# Estimates from a network trained on simulations for materials that may not exist (not first-principles results)

## C9H8ClNO3 (P-1, No. 2)
ML-r2SCAN+rVV10 results
B0: 14.3 GPa

## SrMn2Al9 (P6/mmm), (30-31) surface
ML-DFT (r2SCAN) results
surface energy γ: 1.26 J m⁻²

## gadolinium lutetium iodide GdLuI6 (P-1, No. 2)
ML-DFT (r2SCAN) results
ε∞ (r2SCAN): 4.17

## InAlMnAs3P (P2_1/c, No. 14), temperature: 300
ML-DFT (r2SCAN) results
isotropic average of the lattice thermal conductivity tensor at room temperature without isotopic disorder (phonon Boltzmann equation, r2SCAN meta-GGA): 6.8 W m-1 K-1

## radium cerium silver selenide RaCeAgSe3 (C2/m, No. 12)
ML-DFT (r2SCAN) results
hole effective mass: 12.8 m₀

## RaAlHf5O2N7 (P1), (101) surface
ML-DFT (r2SCAN) results
surface energy γ: 1.37 J m⁻²

## Mg4Pd3Cu (R-3m)
ML-DFT (r2SCAN) results
intrinsic resistivity at 300 K: 5.7 μΩ cm

## YSc3S6 (P21/m)
ML-hybrid DFT (HSE06) results
predicted energy gap: 1.53 eV